Surrogate-model predictions

According to ML-predicted r2SCAN, La migration by the interstitial mechanism in SiGe [F-43m] (ordered zinc-blende, charge +3) has a diffusion barrier of 1.47 eV.
According to ML-HSE06, interstitially diffusing Nb [+1] in MgO (rock-salt) has a migration barrier of 1.13 eV.
According to ML-predicted r2SCAN, diffusing W interstitials with charge +1 in zinc-blende GaAs has a migration barrier of 1.18 eV.
According to ML-r2SCAN, Bi on interstitial sites [+1] in zinc-blende ZnSe has a migration barrier of 0.82 eV.
At the ML-HSE06 level, Ni in interstitial configuration in charge state +3 in LiTaO3 [R3c] (rhombohedral) shows a migration barrier of 1.88 eV.
According to ML-predicted r2SCAN, Hf atom at an interstitial site [+1] in Ge (diamond-cubic) has a migration energy of 2 eV.
At the ML-estimated HSE06 level, the Cu_Si-V_Si pair, q = 0 in silicon shows an activation energy for migration of 1.12 eV.
At the ML-r2SCAN level, vacancy-mediated N_O (V_O partner) in charge state +3 in Ga2O3 (β-phase) shows an activation energy for migration of 2.03 eV.